ML-r²SCANh predicts that Co2NiCaO6 (space group No. 63) has a static dielectric constant ε0 of 9.9.
ML-r²SCAN gives Na9O7P (space group No. 2) a static dielectric constant ε0 of 7.0.